Estimated by a model fitted to DFT

Within ML-predicted HSE06, the Ca_Hf–Br_O complex in m-HfO2 (remark: shallow levels aren't counted) is found to have a transition level above valence band (-1/-2) of 5.52 eV.

The Mn_i–Te_N complex in AlN (aluminum nitride) was studied in ML-estimated HSE06 (remark: shallow levels aren't counted), where its transition level above valence band (+2/+1) equals 2.7 eV.